Estimated by a model fitted to DFT

LaPd3 (111) [Pm-3m]/Sb (0001) [R-3m] by surrogate r2SCAN+rVV10 => separation work 1.42 J/m^2
Zr2InN (0001) [P63/mmc]/CoGa (110) [Pm-3m] by surrogate r2SCAN+rVV10 => separation work 4.17 J/m^2